Predictions of a model fitted to DFT for materials that may not exist (not calculations)

HfSe3 (hafnium selenide) (space group P2_1/m), selenium-site nitrogen (NSe) | ML-DD-RSH-CAM (remark: further charges may be stable) | transition level ε(0/+) measured from the VBM 0.01 eV
Mg2ZnSe2S (space group Cmc2_1), selenium-site fluorine (FSe) | ML-DD-RSH-CAM (remark: further charges may be stable) | transition level ε(0/+) measured from the VBM 3.47 eV